Compound & Symmetry & Method & Remark & Result \\
\hline
FeK₂NaO₃ & P-1, #2 & ML-r²SCAN+U and HSE06 & - & ε_s 8.7 \\
C₈F₁₃N₂O₅P & Pc, #7 & ML-r²SCAN+rVV10 & - & m_h* 16.8 m0 \\
KNaO₈Y₂Zr₂ & P-42₁m, #113 & ML-r2SCAN & - & conduction-band effective mass 0.75 m0 \\
AuLa₂O₆Ru & P2₁/c, #14 & ML-r2SCAN & without LO-TO splitting & highest Γ-point phonon frequency 636 cm^-1 \\